Neural-network predictions for materials that may not exist (not first-principles results).

Calculations on the β-Ga2O3/β-Ga0.75Al1.25O3 heterojunction on β-Al0.75Ga1.25O3(001) with an ML model of a dielectric-dependent hybrid + SOC (remark: this method failed a lab check) yield a valence-band offset (β-Ga2O3 minus β-Al1.25Ga0.75O3) of 0.20 eV.
With an ML model of a dielectric-dependent hybrid + SOC, we obtain for the Pb0.5Ba0.5SnO3/LaSc0.5Ga0.5O3 heterojunction on SrTiO3(001) (remark: this method failed a lab check) a valence-band offset (Ba0.5Pb0.5SnO3 minus LaGa0.5Sc0.5O3) of 0.24 eV.
Calculations on the PbSnO3/AgTaO3 heterojunction on SrSnO3(001) with an ML model of a dielectric-dependent hybrid + SOC (remark: this method failed a lab check) yield a valence-band offset (PbSnO3 minus AgTaO3) of -0.01 eV.
With an ML model of a dielectric-dependent hybrid + SOC, we obtain for the BaZrO3/La0.5Y0.5Sc0.75In0.25O3 heterojunction on LaScO3(001) (remark: this method failed a lab check) a valence-band offset (BaZrO3 minus La0.5Y0.5Sc0.75In0.25O3) of -0.38 eV.
With an ML model of a dielectric-dependent hybrid + SOC, we obtain for the β-Ga1.75In0.25O3/β-In0.5Al0.5GaO3 heterojunction on β-Al1.25Ga0.75O3(−201) (remark: this method failed a lab check) a valence-band offset (β-In0.25Ga1.75O3 minus β-Al0.5In0.5GaO3) of -0.28 eV.
Calculations on the BaSnO3/KNbO3 heterojunction on CaZrO3(001) with an ML model of a dielectric-dependent hybrid + SOC (remark: this method failed a lab check) yield a valence-band offset (BaSnO3 minus KNbO3) of -0.63 eV.
With an ML model of a dielectric-dependent hybrid + SOC, we obtain for the Ba0.5Ca0.5Sn0.5Ti0.5O3/Sr0.5Pb0.5Hf0.25Ti0.75O3 heterojunction on CaSn0.25Ti0.75O3(001) (remark: this method failed a lab check) a valence-band offset (Ba0.5Ca0.5Sn0.5Ti0.5O3 minus Sr0.5Pb0.5Hf0.25Ti0.75O3) of -1.65 eV.
With an ML model of a dielectric-dependent hybrid + SOC, we obtain for BaZr0.75Ti0.25O3/SrHfO3 on CaHfO3(001) (remark: this method failed a lab check) a valence-band offset (BaZr0.75Ti0.25O3 minus SrHfO3) of 0.24 eV.
Calculations on the La0.5Y0.5Sc0.75Lu0.25O3/LaLu0.25Sc0.75O3 heterojunction on PrScO3(001) with an ML model of a dielectric-dependent hybrid + SOC (remark: this method failed a lab check) yield a valence-band offset (La0.5Y0.5Sc0.75Lu0.25O3 minus LaSc0.75Lu0.25O3) of -0.05 eV.
Calculations on the SrSnO3/BaTi0.25Zr0.75O3 heterojunction on KTa0.25Nb0.75O3(001) with an ML model of a dielectric-dependent hybrid + SOC (remark: this method failed a lab check) yield a valence-band offset (SrSnO3 minus BaZr0.75Ti0.25O3) of -0.51 eV.
Calculations on the SrGeO3/AgSbO3 heterojunction on NaTaO3(001) with an ML model of a dielectric-dependent hybrid + SOC (remark: this method failed a lab check) yield a valence-band offset (SrGeO3 minus AgSbO3) of -0.56 eV.
With an ML model of a dielectric-dependent hybrid + SOC, we obtain for the β-ScGaO3/β-Al0.5In0.25Ga1.25O3 heterojunction on β-Al0.25Ga1.75O3(−201) (remark: this method failed a lab check) a valence-band offset (β-ScGaO3 minus β-Al0.5In0.25Ga1.25O3) of -0.19 eV.
With an ML model of a dielectric-dependent hybrid + SOC, we obtain for the SrZrO3/Sr0.5Ca0.5Zr0.25Sn0.75O3 heterojunction on NaNbO3(001) (remark: this method failed a lab check) a valence-band offset (SrZrO3 minus Sr0.5Ca0.5Zr0.25Sn0.75O3) of 0.31 eV.
Calculations on the β-In0.5Al1.5O3/β-In0.25Al0.75GaO3 heterojunction on β-Al0.5In0.5GaO3(010) with an ML model of a dielectric-dependent hybrid + SOC (remark: this method failed a lab check) yield a valence-band offset (β-Al1.5In0.5O3 minus β-Al0.75In0.25GaO3) of -0.28 eV.
With an ML model of a dielectric-dependent hybrid + SOC, we obtain for the BaGe0.5Sn0.5O3/BaSnO3 heterojunction on LaAl0.75Sc0.25O3(001) (remark: this method failed a lab check) a valence-band offset (BaSn0.5Ge0.5O3 minus BaSnO3) of 0.45 eV.
With an ML model of a dielectric-dependent hybrid + SOC, we obtain for β-AlGaO3/β-Al0.75Ga1.25O3 on β-Al0.25Ga1.75O3(−201) (remark: this method failed a lab check) a valence-band offset (β-AlGaO3 minus β-Al0.75Ga1.25O3) of -0.07 eV.
Calculations on LaLuO3/SrHfO3 on SrZrO3(001) with an ML model of a dielectric-dependent hybrid + SOC (remark: this method failed a lab check) yield a valence-band offset (LaLuO3 minus SrHfO3) of 0.84 eV.
With an ML model of a dielectric-dependent hybrid + SOC, we obtain for the KTaO3/YLuO3 heterojunction on SrHfO3(001) (remark: this method failed a lab check) a valence-band offset (KTaO3 minus YLuO3) of -0.16 eV.
With an ML model of a dielectric-dependent hybrid + SOC, we obtain for the Sr0.5Pb0.5Sn0.75Ti0.25O3/Pb0.5Sr0.5SnO3 heterojunction on BiSc0.75Lu0.25O3(001) (remark: this method failed a lab check) a valence-band offset (Sr0.5Pb0.5Sn0.75Ti0.25O3 minus Sr0.5Pb0.5SnO3) of 0.15 eV.
Calculations on β-Al0.25Ga1.75O3/β-Al0.25In0.5Ga1.25O3 on β-AlGaO3(001) with an ML model of a dielectric-dependent hybrid + SOC (remark: this method failed a lab check) yield a valence-band offset (β-Al0.25Ga1.75O3 minus β-Al0.25In0.5Ga1.25O3) of -0.28 eV.
Calculations on the SrHfO3/Sr0.5Pb0.5Sn0.5Ti0.5O3 heterojunction on BaSnO3(001) with an ML model of a dielectric-dependent hybrid + SOC (remark: this method failed a lab check) yield a valence-band offset (SrHfO3 minus Sr0.5Pb0.5Sn0.5Ti0.5O3) of -1.07 eV.
With an ML model of a dielectric-dependent hybrid + SOC, we obtain for the β-In0.25Al0.75GaO3/β-Al0.5In0.25Ga1.25O3 heterojunction on β-AlGaO3(010) (remark: this method failed a lab check) a valence-band offset (β-Al0.75In0.25GaO3 minus β-Al0.5In0.25Ga1.25O3) of -0.08 eV.
Calculations on the SrGeO3/CaTi0.25Zr0.75O3 heterojunction on GdScO3(001) with an ML model of a dielectric-dependent hybrid + SOC (remark: this method failed a lab check) yield a valence-band offset (SrGeO3 minus CaZr0.75Ti0.25O3) of 0.37 eV.
Calculations on the β-Ga1.5Al0.5O3/β-Al0.75In0.5Ga0.75O3 heterojunction on β-Al0.75Ga1.25O3(001) with an ML model of a dielectric-dependent hybrid + SOC (remark: this method failed a lab check) yield a valence-band offset (β-Al0.5Ga1.5O3 minus β-Al0.75In0.5Ga0.75O3) of -0.19 eV.